Machine-learning estimates

Al₀.₄₃₇₅In₀.₅₆₂₅As/InP heterojunction, pseudomorphic on Hg₀.₀₆₂₅Cd₀.₉₃₇₅Se(110) | ML-HSE06 + spin-orbit coupling (remark: this method failed a lab check) | hole barrier from the first layer into the second: 0.17 eV
LiSr₂Ge₂Si₅O₁₄(OH) in P1̄ | ML-DFT-HSE06 | predicted band gap: 5.56 eV
Y5Ni5Bi6Sb4 in P-1 | ML-DFT-HSE06 | predicted band gap: 0.00 eV
MnPS₃(001) covered by Ta(110) | ML-r²SCAN+rVV10 (remark: this method failed a lab check) | work of separation: 2.95 J/m²
Zn₂Pd₃Th₂O₁₂ in P1̄ | ML-r²SCAN+U | shear modulus: 65 GPa
Y₂Al₄Fe₇Si₂Ni₆ in R3̄m | ML-DFT-PBEsol | predicted band gap: 0.00 eV
amorphous Si40Y33Al27 oxide | ML-r²SCAN+rVV10 (remark: a learned potential made the glass) | Young's modulus: 98 GPa
ordered Mg₀.₈Zn₀.₂S in I4̄, zinc interstitial migration, ion charge: 2, path: the easiest | ML-HSE06 on a learned potential's paths | migration barrier: 0.80 eV
BaPdIn2 in Cmcm | ML-DFT-r2SCAN | shear modulus: 21.5 GPa
amorphous Cr85Al15 oxynitride with 35% N | ML-r²SCAN+rVV10 (remark: a learned potential made the glass) | Young's modulus: 128 GPa
KNbO₃/Sr₀.₅Pb₀.₅Sn₀.₅Ti₀.₅O₃ heterojunction, pseudomorphic on SrTiO₃(001) | an ML model of a dielectric-dependent hybrid + spin-orbit coupling (remark: this method failed a lab check) | hole barrier from the first layer into the second: -0.92 eV
Nb₅ZnSi₂Bi₂Sb₄ in P6̄m2 | ML-DFT-r2SCAN | predicted band gap: 0.00 eV
glassy Pb–Se (88 at.% Pb and 12 at.% Se) | ML-r²SCAN+rVV10 (remark: a learned potential made the glass) | density: 7.94 g/cm³
2L-TaTe₂I₂ | ML-r²SCAN+rVV10 (remark: this method failed a lab check) | work of separation: 0.243 J/m²
Zn3AlP4 in P-43m, (100) surface | an ML model of the study of adsorption in HSE06+D4 (starting from r²SCAN's structures) | adsorption energy of CO by HSE06+D4: -0.69 eV
Ba₄MgTc₂O₁₂ in R3̄m | ML-r²SCAN+U | hole mass: 3.9 m_e
TmYO2(O2) in Cm, W on Tm's site, in the growth that favours it most | ML-r²SCAN with HSE06 band edges (remark: further charges may be stable) | formation energy with Fermi level in mid gap: 2.53 eV
C₄H₁₀N₂S in P2₁/c, (011) slab | ML-r²SCAN+rVV10 | ionization potential: 5.03 eV
C₁₃H₈Br₃CrN₂O in Pc | ML-r²SCAN+rVV10 | hole mass: 9.8 m_e
Ca₃Ga₄Ge₆ in C2/m, (110) slab | ML-DFT-r2SCAN | surface energy: 0.78 J/m²
ordered Hf₀.₈₇₅Zr₀.₁₂₅O₂ in P4̄2m | ML-r²SCAN, quasi-harmonic to first order | mean linear thermal expansion at 300 K by r2SCAN: 11.1 10⁻⁶/K
Sc₅Sn₃/H-terminated diamond(100) metal-semiconductor junction | ML-DFT-r2SCAN | interface energy: 1.32 J/m²
Hf₂S(0001)/CaF₂(111), lattice match 4 | ML-r²SCAN+rVV10 with HSE06 band edges (remark: this method failed a lab check) | electron barrier: 2.12 eV
Mg solute in Ta at 750 K | ML-DFT-r2SCAN | free energy of segregation to grain boundaries: -0.63 eV